Estimated by a model fitted to DFT

Within estimated HSE06, the Fe_i defect as a nearest neighbour of Te occupying one Ge site in diamond-cubic Ge (Fd-3m) (remark: shallow levels aren't counted) is found to have a ε(+2/+1) referenced to the valence band edge of 0.64 eV.

Within estimated HSE06, K on Zn's site next to Y on Ga's site in InGaZnO4 (P2/m) (an ordered alloy) (remark: shallow levels aren't counted) is found to have a ε(+1/0) referenced to the valence band edge of 0.64 eV.

The nearest-neighbour configuration of a single Sb atom replacing Ca and Te occupying one F site in CaF2 (Fm-3m) was studied in ML-predicted HSE06 (remark: shallow levels aren't counted), where its energy of the +2/+1 transition above the valence band top equals 3.09 eV.

A complex of F replacing an O atom and Si on the Be site in wurtzite BeO (P63mc) was studied in surrogate HSE06 (remark: shallow levels aren't counted), where its energy of the -1/-3 transition above the valence band top equals 8.52 eV.

Within surrogate HSE06, a complex of C in place of one O atom and Fe in place of one Ga atom in β-Ga2O3 (remark: shallow levels aren't counted) is found to have a transition level above valence band (0/-1) of 3.59 eV.

The Cl_O-Mn_Zr pair in m-ZrO2 was studied in ML-HSE06 (remark: shallow levels aren't counted), where its +2/+1 charge-state transition energy above the VBM equals 0.79 eV.

A complex of a Cu atom at an interstitial site and a Cu_i interstitial in zinc-blende ZnTe was studied in ML-predicted HSE06 (remark: shallow levels aren't counted), where its thermodynamic charge transition level (+2/0) from the valence band equals 1.48 eV.

Lu occupying one Ti site adjacent to one As atom in place of a host O atom in anatase TiO2 (I41/amd) was studied in estimated HSE06 (remark: shallow levels aren't counted), where its 0/-1 charge-state transition energy above the VBM equals 2.66 eV.

Within estimated HSE06, C on N's site next to K on Si's site in Si2N2O (Cmc21) (remark: shallow levels aren't counted) is found to have a transition level above valence band (+1/0) of 1.19 eV.

Ge on Si's site next to P on Si's site in HfSiO4 (I41/amd) was studied in ML-estimated HSE06 (remark: shallow levels aren't counted), where its transition level above valence band (-1/-3) equals 6.1 eV.

Within surrogate HSE, Re on Zn's site next to interstitial vanadium (V, which isn't a vacancy) in wurtzite ZnO (P63mc) (remark: shallow levels aren't counted) is found to have a transition level above valence band (+5/+4) of 0.4 eV.

Within ML-estimated HSE06, Li at an interstitial site paired with a vacancy on the Si sublattice at nearest-neighbour distance in 4H-SiC (P63mc) (remark: shallow levels aren't counted) is found to have a ε(+1/0) − E_V of 0.22 eV.

A Fe interstitial beside an Al vacancy in zinc-blende AlAs was studied in ML-HSE06 (remark: shallow levels aren't counted), where its transition level above valence band (0/-1) equals 0.79 eV.

Within surrogate HSE06, the first-neighbour pair formed by a single Ti atom replacing Ga and F occupying one N site in α-GaN (remark: shallow levels aren't counted) is found to have a transition level above valence band (+1/0) of 2.78 eV.

Within ML-HSE06, a complex of C at a site normally held by N and one Be atom in an interstitial position at nearest-neighbour separation in β-Si3N4 (remark: shallow levels aren't counted) is found to have a +1/-1 level, VBM-referenced of 4.4 eV.

Be substituting for Ge next to Li at a Ge site in tetragonal GeO2 was studied in ML-estimated HSE06 (remark: shallow levels aren't counted), where its thermodynamic charge transition level (+1/0) from the valence band equals 0.54 eV.

Within estimated HSE06, a vacant As site beside P in place of one B atom in cubic BAs (F-43m) (remark: shallow levels aren't counted) is found to have a transition level for 0/-1 relative to the VBM of 1.4 eV.

Mn at an interstitial site paired with As on the Si sublattice at nearest-neighbour distance in diamond cubic Si was studied in estimated HSE06 (remark: shallow levels aren't counted), where its energy of the +2/+1 transition above the valence band top equals 0.58 eV.

Within ML-estimated HSE06, a nearest-neighbor pair of a Cu interstitial and B substituting for C in diamond (remark: shallow levels aren't counted) is found to have a thermodynamic charge transition level (0/-1) from the valence band of 4.76 eV.

Sc on La's site next to a vacancy of O in hexagonal La2O3 (P-3m1) was studied in estimated HSE06 (remark: shallow levels aren't counted), where its 0/-2 ionization level above the VBM equals 5 eV.

Within ML-HSE06, one Be atom in place of a host Al atom in the first coordination shell of Fe substituting for Al in wurtzite AlN (P63mc) (remark: shallow levels aren't counted) is found to have a -1/-2 level relative to the VBM of 3.94 eV.

Ga on Al's site next to interstitial Cl in theta-Al2O3 was studied in ML-HSE06 (remark: shallow levels aren't counted), where its transition level above valence band (0/-1) equals 3.9 eV.

Within surrogate HSE06, the Cl_N-C_i complex in h-BN (remark: shallow levels aren't counted) is found to have a thermodynamic 0/-1 level above the valence band of 4.12 eV.

A Si_Al substitution beside potassium on the aluminum site in rhombohedral perovskite LaAlO3 was studied in ML-HSE06 (remark: shallow levels aren't counted), where its ε(+3/+2) − E_V equals 0.28 eV.

Re on Si's site next to Si on O's site in α-quartz SiO2 was studied in ML-estimated HSE06 (remark: shallow levels aren't counted), where its ε(-2/-3) − E_V equals 7.76 eV.

An Al_Sn substitution next to substitutional beryllium on the tin sublattice in cassiterite (SnO2) was studied in surrogate HSE06 (remark: shallow levels aren't counted), where its (+1/0) level measured from the valence band maximum equals 0.55 eV.

Within ML-predicted HSE06, B on the Hf site next to Sc substituting for Hf in monoclinic HfO2 (P21/c) (remark: shallow levels aren't counted) is found to have a 0/-2 ionization level above the VBM of 1.33 eV.

W at a site normally held by Ga immediately neighbouring W substituting for Ga in zinc-blende GaAs was studied in ML-estimated HSE06 (remark: shallow levels aren't counted), where its (+3/+2) level measured from the valence band maximum equals 0.11 eV.

The C interstitial adjacent to Cl at a site normally held by O in fluorite CeO2 was studied in ML-HSE06 (remark: shallow levels aren't counted), where its E(+3/+1) − E_VBM equals 2.44 eV.

One Hf atom in place of a host O atom directly beside substitutional Al on the Hf site in Hf0.5Zr0.5O2 in hafnia's polar orthorhombic form, with Hf and Zr in alternate (001) planes was studied in ML-HSE06 (remark: shallow levels aren't counted), where its -2/-3 ionization level above the VBM equals 5.25 eV.

An As atom occupying a Mg site paired with a vacancy on the O site in MgO (Fm-3m) was studied in ML-estimated HSE06 (remark: shallow levels aren't counted), where its transition level above valence band (+1/0) equals 4.73 eV.

The O vacancy beside a Fe_Si substitution in ZrSiO4 (I41/amd) was studied in ML-HSE06 (remark: shallow levels aren't counted), where its transition level above valence band (+1/0) equals 3.15 eV.